According to ML-r²SCAN, CuTa₂₄S₄₉ (space group Cm, no. 8) has a net magnetization of 0.013 T.
According to ML-r2SCAN+U, perovskite dysprosium orthogallate has a conduction-band density-of-states effective mass of 0.39 m_0.
According to ML-r²SCAN, Li₅VSi₃Ag (space group P4/mmm, no. 123) has an elastic constant C13 of 33 GPa.
At the ML-HSE06 level, CsAg₂TaS₄ (space group I4̄2m, no. 121) shows an estimated minimum direct band gap with spin-orbit coupling of 2.96 eV.
At the ML-r2SCAN0, of the electrons alone, at long wavelengths level, Zn3BeS4 (space group I-42m) shows an index of refraction (n) of 2.21.
According to ML-r²SCAN, Y2BaIn2 (space group P4/mbm) has a DOS(EF) of 0.70 per eV per atom.
At the ML-r²SCAN level, Hf₂FePt₉ (space group P4/mmm, no. 123) shows an electrical resistivity times electron MFP of 31.0 ×10⁻¹⁶ Ω m².
At the ML-r2SCAN+U level, Ba4CuHf2O9 (space group P1) shows a volume of 16.1 Å³ per atom.